amorphous Sn22.1In9.3Ga4.3O64.4 by ML-r²SCAN+rVV10 (remark: a learned potential made the glass) → elastic modulus (E) 124 GPa
TmCu3Fe4O12 in Im-3 by ML-r²SCAN+U and HSE06 → ε(0) 33.2
trigonal Ba2CaH6(01-12) surface in P-3m1, No. 164 by ML-r²SCAN+rVV10 → ionization potential (IP) 4.63 eV
BaSr2Au in R3m, Au migration by the interstitial mechanism, path: the easiest by ML-r²SCAN on a learned potential's paths → diffusion barrier 0.47 eV
cubic C8Ti7V in Fm-3m, No. 225, V/Ti site exchange, charge: 0 by ML-r2SCAN → energy required to interchange two atoms on nearby lattice sites 0.06 eV
ErSb deposited on GaAs(100) by ML-r2SCAN → interface energy per unit area 0.31 J/m2
bilayer NiB4N2H4Cl2 by ML-r²SCAN+rVV10 (remark: this method failed a lab check) → W_sep 0.240 J/m2
tetragonal BGaSb2 in P-4m2, No. 115 by ML-r2SCAN → direction-averaged phonon thermal conductivity of the isotopically pure crystal at room temperature from the Boltzmann transport equation with r2SCAN 56 W m⁻¹ K⁻¹
tetragonal ordered CuIn0.5Al0.5Te2 in I-42m, No. 121, Mn at the Al position by ML-r²SCAN+rVV10 with HSE06 band edges (remark: further charges may be stable) → ε(+/0) − Ev 0.09 eV
amorphous Hf16.6Zr13.6Sc3.7O66 by ML-r2SCAN (remark: a learned potential made the glass) → static relative permittivity 21.3
CuOs on amorphous ZrO2 by ML-r2SCAN (remark: a learned potential made the glass; this method failed a lab check) → effective metal work function 4.19 eV
In0.1875Al0.625Ga0.1875As/Ge on InSb(001) by ML-HSE06 + spin-orbit coupling (remark: this method failed a lab check) → conduction band step from In0.1875Al0.625Ga0.1875As to Ge -0.65 eV